Surrogate-model predictions

Formula & Theory & Remark & W$_{sep}$ [J m-2] \\
\hline
hexagonal Mg(10$\bar{1}$0)/rhombohedral Sr$_{3}$P$_{2}$O$_{8}$(0001) stack & ML-estimated r2SCAN+rVV10 & this method failed a lab check: work of separation & 0.41 \\